1. In0.125Ga0.875As0.125Sb0.875/GaAs0.5Sb0.5 on GaP0.0625Sb0.9375(001): ML-HSE06 with spin–orbit coupling (remark: this method failed a lab check) electron barrier from the first layer into the second -0.22 eV
2. Cmcm ZrSi2(021) on F-43m CdSe(110): ML-r2SCAN+rVV10 (remark: this method failed a lab check) work of separation 0.86 J/m²